ML estimates for materials that may not exist (not simulated directly)

We ran ML-r²SCAN+rVV10 on amorphous Ta88Al9W3 oxide (remark: a learned potential made the glass) and found that its formation energy is -3.0 eV/atom.